crystal; space group; theory; remark; highest optical phonon frequency at Γ [cm⁻¹]
Li2MnInTe4; I-42m; ML-DFT (r2SCAN); without LO-TO splitting; 296
BiGaMoO6; P312; ML-DFT (r2SCAN); without LO-TO splitting; 751
Mn2Pd3Pt3; I4/mmm; ML-DFT (r2SCAN); without LO-TO splitting; 224
BaCaO2; I41/amd; ML-PBE0; without LO-TO splitting; 363